Machine-learning estimates for real and hypothetical materials

Cd6(O2)7 [C2/m] by ML-r²SCAN => formation energy -0.48 eV per atom